monolayer WSSe (S side down) in contact with AuIn$_{2}$(111) by ML-r2SCAN+rVV10 with HSE06 band edges (remark: this method failed a lab check) → φ$_{Bn}$ 0.42 eV
monolayer Bi$_{2}$Se$_{3}$ in contact with TiSe$_{2}$ by ML-r2SCAN+rVV10 with HSE06 band edges (remark: this method failed a lab check) → φ$_{Bn}$ 0.00 eV
monolayer InSe in contact with TaN(110) by ML-r2SCAN+rVV10 with HSE06 band edges (remark: this method failed a lab check) → φ$_{Bn}$ 0.99 eV
monolayer MoSi$_{2}$N$_{4}$ in contact with Td-WTe$_{2}$ by ML-r2SCAN+rVV10 with HSE06 band edges (remark: this method failed a lab check) → φ$_{Bn}$ 0.95 eV
monolayer SnO in contact with Pd(100) by ML-r2SCAN+rVV10 with HSE06 band edges (remark: this method failed a lab check) → φ$_{Bn}$ 2.08 eV
monolayer ZrS$_{3}$ in contact with graphite by ML-r2SCAN+rVV10 with HSE06 band edges (remark: this method failed a lab check) → φ$_{Bn}$ 0.16 eV
monolayer HfSe$_{2}$ in contact with Al(111) by ML-r2SCAN+rVV10 with HSE06 band edges (remark: this method failed a lab check) → φ$_{Bn}$ 0.21 eV
monolayer BiOI in contact with 1T-TaSe$_{2}$ by ML-r2SCAN+rVV10 with HSE06 band edges (remark: this method failed a lab check) → φ$_{Bn}$ 0.20 eV
monolayer MoS2 on VSe2 by ML-r2SCAN+rVV10 with HSE06 band edges (remark: this method failed a lab check) → φ$_{Bn}$ 0.99 eV
monolayer Bi$_{2}$Se$_{3}$ in contact with Cd(0001) by ML-r2SCAN+rVV10 with HSE06 band edges (remark: this method failed a lab check) → φ$_{Bn}$ -0.87 eV
monolayer h-BN on Sn(101) by ML-r2SCAN+rVV10 with HSE06 band edges (remark: this method failed a lab check) → φ$_{Bn}$ 2.82 eV
monolayer ZrSe$_{2}$ in contact with Rh(110) by ML-r2SCAN+rVV10 with HSE06 band edges (remark: this method failed a lab check) → φ$_{Bn}$ 0.43 eV